These calculated values have been blurred a little, so none is exact.

For the trap level Et − Ev (-1/0) of the Se–vacancy pair (Se(Si)–V(Si)) in diamond cubic Si, approximate r2SCAN yields about 0.99 eV.
Result for the Y-F pair (Y(Ca)–F(i)) in fluorite CaF2 (remark: the host may rearrange around Y_Ca–F_i(-1); the host may rearrange around Y_Ca–F_i(-2)), approximate PBE0 level, trap level Et − Ev (-2/-1): about 10.00 eV.
Note on F on O's site next to F on O's site in cubic Y2O3 (Ia-3): trap level Et − Ev (-1/0) with approximate r2SCAN is about 4.39 eV.
Approximate PBE0 trap level Et − Ev (0/+1) for Mg on Si's site next to O on N's site in beta-Si3N4 (P63/m): about 0.2 eV.
Approximate PBE0 puts the trap level Et − Ev (0/+1) for the C-Ge pair (C(Si)–Ge(Si)) in beta-Si3N4 (P6_3/m) at about 0.75 eV.
Method: approximate PBE0; property: trap level Et − Ev (-2/-1); structure: the La-vacancy pair (La(Hf)–V(O)) in monoclinic HfZrO4 (Pc, ordered arrangement of the alloy atoms); value: about 5.42 eV.
For a system consisting of B on Si's site next to P on Si's site in HfSiO4 (I41/amd), the approximate HSE06 trap level Et − Ev (0/+1) is 0.73 eV.
Next is the Cl-vacancy pair (Cl(O)–V(Al)) in alpha-Al2O3 (R-3c) (remark: Cl_O–v_Al can rearrange into a lower defect), where approximate r2SCAN puts the trap level Et − Ev (-1/0) at 1.38 eV.
